Surrogate-model predictions

- monoclinic hafnium dioxide [P2$_{1}$/c, No. 14], $\mathrm{Ti_{Hf}}$–$\mathrm{Be_{Hf}}$ pair: estimated hybrid DFT (HSE06) (remark: shallow levels aren't counted) E(-2/-3) - E$_{VBM}$ 4.26 eV